- BiCLa2Mg in P4/mmm, tetragonal: ML-r2SCAN+rVV10 shear modulus G 46 GPa
- monoclinic Gd2O12W3: ML-r2SCAN+U, with HSE06's ε∞ total (electronic + ionic) dielectric constant 11
- Pd (111)/Zr-terminated 211 MAX-type Zr2SnC (0001) interface: ML-r2SCAN+rVV10 (remark: this method failed a lab check) reversible work per unit area to separate the interface into two free surfaces 5.4 J/m²
- Co7Cu8MnPd8Pt8 in Pmm2, orthorhombic: ML-DFT (r2SCAN) bare plasma frequency ωpl 4.5 eV
- amorphous Se16Ge3Zn81: ML-r2SCAN+rVV10 (remark: a learned potential made the glass) per-atom formation energy -0.1 eV atom⁻¹
- AuCd2Sr in Cmcm, orthorhombic, neutral vacancy on the cadmium sublattice, Cd-rich conditions: ML-DFT (r2SCAN) defect formation enthalpy ΔHf 0.9 eV
- MnPtB in Pnma, (210) surface: an ML model of the study of adsorption in HSE06 (starting from r2SCAN's structures) HSE06 adsorption energy of HCOO -1.8 eV
- Cd2GeN4Si in P21, monoclinic: ML-DFT (r2SCAN) r2SCAN electronic dielectric constant 5.6
- amorphous Co73B17Zr10: ML-DFT (r2SCAN) (remark: a learned potential made the glass) ρ 8.2 g/cc
- Ga4B6O15 in R3: ML-DFT (r2SCAN) total (electronic + ionic) dielectric constant 6.3
- Ag2F (01-11) [P-3m1]/Mo3Al2C (100) [P4132] junction: ML-r2SCAN+rVV10 (remark: this method failed a lab check) work per unit area to separate the interface into two free surfaces 2.6 J/m²
- LaLiSn2 in Cmcm, orthorhombic, Sn and La on each other's sites, charge: 0: ML-DFT (r2SCAN) antisite pair formation energy (nearby sites) 3.0 eV
- amorphous Ta17Si24Sb42Te17 (at.%): ML-DFT (r2SCAN) (remark: a learned potential made the glass) static dielectric constant 25
- Au2I4RbTl in I222, orthorhombic, (010) face: ML-r2SCAN+rVV10 surface energy γ 0.2 J/m²
- β-AlGaO3/β-Al0.25In0.25Ga1.5O3 heterostructure grown on β-Al0.25In0.25Ga1.5O3(001): an ML model of a dielectric-dependent hybrid with spin–orbit coupling (remark: this method failed a lab check) CBO (β-Al0.25In0.25Ga1.5O3 relative to β-AlGaO3) -0.8 eV
- Re (0001)–single-layer ZrNCl interface: ML-r2SCAN+rVV10 work per unit area to rigidly separate the interface 0.5 J/m²
- Hf (0001)–single-layer SnSe2 interface: ML-r2SCAN+rVV10 work per unit area to rigidly separate the interface 6.8 J/m²
- TaSnMoO6 in C2/c, Ta and Sn on each other's sites, charge: 0: ML-DFT (r2SCAN) antisite pair formation energy (nearby sites) -0.1 eV
- Mn3S4Se2 in Pbca, orthorhombic: ML-DFT (r2SCAN) (remark: without LO-TO splitting) highest optical phonon frequency at Γ 365 cm⁻¹
- amorphous Hf0.78Al0.12Zr0.1O1.16N0.52: ML-r2SCAN+rVV10 (remark: a learned potential made the glass) Young's modulus E 162 GPa
- Cl8Ga2LiRb in R-3, rhombohedral: ML-r2SCAN+rVV10 CBM effective mass 0.6 m0
- CaRuTe21Ti2W7 in Amm2, orthorhombic: ML-rev-vdW-DF2 ΔHf -0.3 eV atom⁻¹
- CHfLuN in R3m, rhombohedral, (0001) face: ML-DFT (r2SCAN) workfunction 3.4 eV
- CrB (111) [Cmcm]/LuMg (111) [Pm-3m] junction: ML-r2SCAN+rVV10 (remark: this method failed a lab check) work per unit area to separate the interface into two free surfaces 3.4 J/m²
- S3TaTl in Pnma, orthorhombic, substitutional tungsten impurity at the tantalum site: ML-r2SCAN with HSE06 band edges (remark: further charges may be stable) (0/-) level relative to the valence band maximum 1.0 eV
- BiCoCsI in Pmma, orthorhombic, (001) face: ML-r2SCAN+rVV10 surface energy γ 0.2 J/m²
- CMg5N2Sc8 in P-1, triclinic, Sc and Mg on each other's sites, charge: 0: ML-DFT (r2SCAN) antisite pair formation energy (nearby sites) 1.0 eV
- EuO4Pa in P63/mmc, hexagonal: ML-hybrid DFT (HSE06) estimated bandgap 3.1 eV
- amorphous Ge27Se64Te9: ML-hybrid DFT (HSE06) (remark: a learned potential made the glass) estimated Eg excluding tail states 2.2 eV
- Ba2O6RuSb in I4/m, tetragonal, (211) face: ML-DFT (r2SCAN) surface energy γ 1.0 J/m²
- RhSi/In2AsP (110) interface: ML-DFT (r2SCAN) interface energy 1.1 J/m²
- amorphous Y0.6Ca0.4O1.3 deposited on Ge: ML-r2SCAN with hybrid band edges (remark: a learned potential made the glass; this method failed a lab check) conduction band offset (CBO, Y0.6Ca0.4O1.3 relative to Ge) 2.4 eV